Estimates, from a fitted model

Columns: ML-estimated a lattice parameter [nm]; ML-estimated thermal conductivity [W/(m K)]; ML-estimated formation enthalpy [eV atom⁻¹]; ML-estimated rigidity modulus [GPa]; ML-estimated polycrystalline Young's modulus [GPa]
ZrCo0.92Fe0.08Ga5 [P4/mmm] is 0.4072 29.8 -0.44 58 150
Cs2 H6 Si1 [Fm-3m] is 0.943 1.16 -0.24 6.9 18
Ag1 In1 Sc2 [F-43m] is 0.668 26.8 -0.45 37 100
Er1 Ga4 Zr2 [I4/mmm] is 0.706 13.8 -0.68 60 150
Ba11 N6 Sn4 [P4/nbm] is 0.658 1.01 -0.77 19 47
Cd0.41Zn0.59CO3 [R-3c] is 0.4829 2.71 -1.64 43 110
Ca1 Co1 Sn5 [P4/mmm] is 0.5798 16.2 -0.31 31 80
Ba1 Eu2 Mn1 O5 [P4/mbm] is 0.738 2.80 -3.05 55 140